Learned estimates of DFT results for known or invented materials (not first-principles results).

[ML-r²SCAN] Ba3CrSn36Ge6Sb2 (R3m, No. 160): largest spin moment within a sphere = 3.4 μB
[ML-r2SCAN+rVV10 with HSE06 band edges] rhombohedral Zr3O(0001)/rhombohedral Ba2NF(10-14) stack (remark: this method failed a lab check): hole barrier = 1.8 eV